Estimated by a model fitted to DFT

Q: What does ML-predicted r2SCAN+rVV10 give for MgAu(110) on a Ba2ZnAs2(010) substrate (remark: this method failed a lab check: work of separation)?
A: The work of interfacial separation is 0.85 J/m2.

Task: estimate the ML-predicted r2SCAN+rVV10 result for LaBi(100) on a BaAg5(11-21) substrate.
Answer: work of interfacial separation 1.11 J/m2

Task: estimate the ML-predicted r2SCAN+rVV10 result for Pm-3m CoGa(110) on P63/mmc YSF(10-10) (remark: this method failed a lab check: work of separation).
Answer: work of interfacial separation 0.68 J/m2

Task: estimate the ML-predicted r2SCAN+rVV10 result for V3Si(100) on a ScAl3(100) substrate.
Answer: work of interfacial separation 3.46 J/m2

Task: estimate the ML-predicted r2SCAN+rVV10 result for CaTi2O4(001) on a Bi(01-12) substrate.
Answer: work of interfacial separation 1.23 J/m2

Task: estimate the ML-predicted r2SCAN+rVV10 result for Im-3m Na(100) on Pm-3m NdB6(111).
Answer: work of interfacial separation 0.82 J/m2

Q: What does ML-predicted r2SCAN+rVV10 give for TiAlN2(110) [rock salt (100)] on a Pt3Te4(0001) substrate?
A: The work of interfacial separation is 0.86 J/m2.

Task: estimate the ML-predicted r2SCAN+rVV10 result for Ir2Si(001) on a WC(10-10) substrate.
Answer: work of interfacial separation 4.23 J/m2

Task: estimate the ML-predicted r2SCAN+rVV10 result for P42/mnm SnO2(101) on I4/mmm Li2CN2(101).
Answer: work of interfacial separation 1.15 J/m2

Task: estimate the ML-predicted r2SCAN+rVV10 result for LaSe(100) on a Pt(100) substrate.
Answer: work of interfacial separation 3.23 J/m2

Q: What does ML-predicted r2SCAN+rVV10 give for NiAl(111) on a RuAl2(001) substrate (remark: this method failed a lab check: work of separation)?
A: The work of interfacial separation is 3.4 J/m2.

Task: estimate the ML-predicted r2SCAN+rVV10 result for Co2FeSi(111) on a TmTl(111) substrate.
Answer: work of interfacial separation 3.25 J/m2

Q: What does ML-predicted r2SCAN+rVV10 give for CaTi2O4(001) on a CaO(100) substrate (remark: this method failed a lab check: work of separation)?
A: The work of interfacial separation is 0.93 J/m2.

Task: estimate the ML-predicted r2SCAN+rVV10 result for MgAu(110) on a TaSi2(10-10) substrate.
Answer: work of interfacial separation 2.24 J/m2

Q: What does ML-predicted r2SCAN+rVV10 give for CaIn2P2(10-10) on a NaCl(110) substrate?
A: The work of interfacial separation is 0.33 J/m2.

Q: What does ML-predicted r2SCAN+rVV10 give for I-42m Cu2CdSiTe4(001) on Fm-3m PbS(100)?
A: The work of interfacial separation is 0.54 J/m2.

Task: estimate the ML-predicted r2SCAN+rVV10 result for BaSnO3(100) on a Pb2ZrTiO6(110) [perovskite (100)] substrate.
Answer: work of interfacial separation 2.68 J/m2

Q: What does ML-predicted r2SCAN+rVV10 give for hexagonal Co(0001) on a CuPN2(100) substrate (remark: this method failed a lab check: work of separation)?
A: The work of interfacial separation is 2.68 J/m2.

Task: estimate the ML-predicted r2SCAN+rVV10 result for CaMg2Bi2(0001) on a BaAgSb(0001) substrate.
Answer: work of interfacial separation 0.87 J/m2

Task: estimate the ML-predicted r2SCAN+rVV10 result for HfIr3(100) on a tetragonal BaTiO3(110) substrate (remark: this method failed a lab check: work of separation).
Answer: work of interfacial separation 2.03 J/m2

Task: estimate the ML-predicted r2SCAN+rVV10 result for Ni3Ge(100) on an YB4(001) substrate.
Answer: work of interfacial separation 5.01 J/m2

Q: What does ML-predicted r2SCAN+rVV10 give for TiW(111) [bcc (111)] on a NdSb(100) substrate?
A: The work of interfacial separation is 2.41 J/m2.

Q: What does ML-predicted r2SCAN+rVV10 give for the In(101)–SrO-terminated SrTiO3(001) interface (remark: this method failed a lab check: a work of adhesion's change between two substrates)?
A: The work of separation (WoS) is 0.62 J/m2.

Task: estimate the ML-predicted r2SCAN+rVV10 result for NbC(100) on an InS(010) substrate (remark: this method failed a lab check: work of separation).
Answer: work of interfacial separation 1.08 J/m2